Estimates from a network trained on simulations for known or invented materials (not calculations).

SiZr (20-23) in P-6m2, hexagonal by ML-LDA -> E_surf 1.95 J/m2
Ba4Zr in I4/m, tetragonal by ML-r2SCAN -> predicted E_g 0.00 eV
Zn2MgTeO6 in C2/c, monoclinic, neutral vacant oxygen site, oxygen chemical potential at its upper limit by ML-r2SCAN+U -> E_form 2.93 eV
GaAs1−xPx (x = 0.4375)/In0.75Al0.1875Ga0.0625P interface, (001) orientation, at the in-plane lattice constant of GaAs0.1875P0.8125 by ML-HSE06 + SOC (remark: this method failed a lab check) -> valence-band edge of GaAs0.5625P0.4375 above that of In0.75Al0.1875Ga0.0625P 0.21 eV
CoSeO4·H2O in C2/c, (10-1) surface, from the bulk band edges by ML-r2SCAN+U -> ionization energy 7.58 eV
LaAgCo2 in Cmcm, orthorhombic, neutral vacant lanthanum site, lanthanum chemical potential at its upper limit by ML-r2SCAN -> E_form 3.05 eV
amorphous Ni51Hf49 oxide by ML-r2SCAN (remark: a learned potential made the glass) -> static dielectric constant 17.1
Al5TaN6 (30-31) in P6/mmm, hexagonal by ML-r2SCAN -> work function φ 3.57 eV
film of cubic TiIr3 (100) on InSe (0001) (P63/mmc) by ML-r2SCAN+rVV10 (remark: this method failed a lab check) -> interfacial work of separation 1.57 J/m2
Y2SnS in R-3m by ML-HSE06 -> predicted E_g 0.00 eV
Zn2InBSe4 in I-4, tetragonal by ML-r2SCAN (remark: without LO-TO splitting) -> highest Γ-point phonon frequency 587 1/cm
wurtzite-stannite Ag2ZnSiS4 by ML-r2SCAN+D4 -> shear modulus G 19.8 GPa
ZnMoVF6 in Fm-3m, cubic by ML-r2SCAN+U and HSE06 -> static dielectric constant κ 6.16
BiPrTe4 (001) in P4/nbm, tetragonal by ML-r2SCAN (remark: 4f levels left out) -> ionization energy 5.06 eV
amorphous Si54Ta38Co8 oxynitride with 42% N by ML-r2SCAN (remark: a learned potential made the glass) -> static dielectric constant 11.8
CaBPO in P63mc, hexagonal by ML-r2SCAN -> valence-band hole effective mass 0.54 m_e